Estimated by a model fitted to DFT

Q: What does ML-estimated r²SCAN+rVV10 give for the cubic CoAl(110)/orthorhombic Pd₃Te₂(010) interface?
A: The work of separation is 2.6 J/m².

Q: What does ML-estimated r²SCAN+rVV10 give for P6/mmm TaB2(10-11) on C2/m CuAl(11-2)?
A: The work of separation is 2.6 J/m².

Task: estimate the ML-estimated r²SCAN+rVV10 result for the β-NaN₃(112̄0)/trigonal HfS₂(0001) interface.
Answer: work of separation 0.3 J/m²

Task: estimate the ML-estimated r²SCAN+rVV10 result for the hexagonal Ta₄AlC₃(0001)/cubic V₃Ge(110) interface.
Answer: work of separation 4.7 J/m²

Task: estimate the ML-estimated r²SCAN+rVV10 result for the delafossite PtCoO₂(0001)/trigonal GaPO₄(101̄2) interface (remark: this method failed a lab check: work of separation).
Answer: work of separation 2.9 J/m²

Task: estimate the ML-estimated r²SCAN+rVV10 result for the hexagonal Ti₅Si₃(101̄0)/cubic Ta₃Al₂C(100) interface.
Answer: work of separation 4.1 J/m²

Task: estimate the ML-estimated r²SCAN+rVV10 result for the hexagonal Sr(101̄1)/bcc Mo(110) interface.
Answer: work of separation 2 J/m²

Q: What does ML-estimated r²SCAN+rVV10 give for the orthorhombic PtGe₂(110)/hexagonal LaGa₂(101̄1) interface?
A: The work of separation is 1.8 J/m².

Task: estimate the ML-estimated r²SCAN+rVV10 result for the cubic Yb(100)/tetragonal Sr₄As₂O(001) interface (remark: this method failed a lab check: work of separation).
Answer: work of separation 0.7 J/m²

Q: What does ML-estimated r²SCAN+rVV10 give for the cubic SrMg(110)/L10 NbIr(100) interface?
A: The work of separation is 2.9 J/m².

Task: estimate the ML-estimated r²SCAN+rVV10 result for the cubic YSb(100)/cubic HfC(100) interface.
Answer: work of separation 1 J/m²

Q: What does ML-estimated r²SCAN+rVV10 give for the CuAu(101)–TaN-terminated tungsten carbide-structured TaN(101̄1) interface (remark: this method has passed no lab check, and failed one on pairs that react)?
A: The work of separation is 2.4 J/m².

Task: estimate the ML-estimated r²SCAN+rVV10 result for the orthorhombic SrNbO₃(100)/tetragonal CuGaS₂(101) interface (remark: this method failed a lab check: work of separation).
Answer: work of separation 1.7 J/m²

Q: What does ML-estimated r²SCAN+rVV10 give for the monoclinic Al₂O₃(100)/tetragonal SnF₄(001) interface?
A: The work of separation is 0.2 J/m².

Task: estimate the ML-estimated r²SCAN+rVV10 result for R-3c LaCuO3(01-12) on Cmce Bi2TeO6(010) (remark: this method failed a lab check: work of separation).
Answer: work of separation 2.2 J/m²

Task: estimate the ML-estimated r²SCAN+rVV10 result for the tetragonal ZrO₂(101)/rhombohedral ScCl₃(0001) interface.
Answer: work of separation 0.3 J/m²

Task: estimate the ML-estimated r²SCAN+rVV10 result for the orthorhombic Bi₂GeO₅(110)/rock-salt KF(100) interface.
Answer: work of separation 0.4 J/m²

Task: estimate the ML-estimated r²SCAN+rVV10 result for the cubic ScPd₃(100)/hexagonal VB₂(101̄2) interface.
Answer: work of separation 3.8 J/m²

Q: What does ML-estimated r²SCAN+rVV10 give for I4/m Ti5Se4(110) on Pm-3n Mo3Si(100)?
A: The work of separation is 2 J/m².

Task: estimate the ML-estimated r²SCAN+rVV10 result for the fcc Cu(110)/antifluorite Na₂Te(110) interface (remark: this method failed a lab check: work of separation).
Answer: work of separation 1.1 J/m²

Task: estimate the ML-estimated r²SCAN+rVV10 result for the tetragonal W₂B(211)/cubic CsAu(110) interface (remark: this method failed a lab check: work of separation).
Answer: work of separation 1.5 J/m²

Task: estimate the ML-estimated r²SCAN+rVV10 result for the fcc Rh(111)/trigonal SrMg₂Bi₂(101̄1) interface (remark: this method failed a lab check: work of separation).
Answer: work of separation 1.9 J/m²

Q: What does ML-estimated r²SCAN+rVV10 give for R-3m CuInO2(01-12) on Pn-3m Cu2O(110)?
A: The work of separation is 1.4 J/m².

Task: estimate the ML-estimated r²SCAN+rVV10 result for the hexagonal Be(0001)/tetragonal AgAlSe₂(110) interface (remark: this method failed a lab check: work of separation).
Answer: work of separation 0.8 J/m²

Q: What does ML-estimated r²SCAN+rVV10 give for Pnma Pt3Ge2(100) on Pm-3m YMg(110)?
A: The work of separation is 3.6 J/m².

Task: estimate the ML-estimated r²SCAN+rVV10 result for the Be(0001)–SrMoO₄(112) interface (remark: this method failed a lab check: a work of adhesion's change between two substrates).
Answer: work of separation 0.8 J/m²

Task: estimate the ML-estimated r²SCAN+rVV10 result for Fd-3m HfW2(100) on I41/a SrZnF4(001) (remark: this method failed a lab check: work of separation).
Answer: work of separation 2 J/m²

Task: estimate the ML-estimated r²SCAN+rVV10 result for the hexagonal Ta₃AlC₂(0001)/cubic Co₂MnSi(111) interface.
Answer: work of separation 5.1 J/m²

Task: estimate the ML-estimated r²SCAN+rVV10 result for the In(101)–MoN(101̄1) interface (remark: this method has passed no lab check, and failed one on pairs that react).
Answer: work of separation 2.1 J/m²

Q: What does ML-estimated r²SCAN+rVV10 give for P4132 Ta3Al2C(110) on Pnma SrY2O4(001) (remark: this method failed a lab check: work of separation)?
A: The work of separation is 2 J/m².

Q: What does ML-estimated r²SCAN+rVV10 give for the orthorhombic ZrSi(010)/orthorhombic IrSi(011) interface?
A: The work of separation is 2.8 J/m².

Task: estimate the ML-estimated r²SCAN+rVV10 result for the hexagonal Pt₂B(0001)/trigonal Ag₂F(011̄1) interface.
Answer: work of separation 2.2 J/m²